Machine-learning estimates, not calculations

{"formula": "monoclinic HfO2", "case": "nearest-neighbor pair of a Cu interstitial and F replacing an O atom", "xc": "estimated HSE06", "fixed-charge binding energy (q = 0) [eV]": 0.63}